compound; symmetry; functional; energy offset ΔE to the next same-spin valence band [eV]
Gd3PbO7; C222_1; ML-r²SCAN; 0.02